Fe2Nb4O13 [P21/c]
functional: ML-r2SCAN+U
maximum local magnetic moment: 4.0 μ_B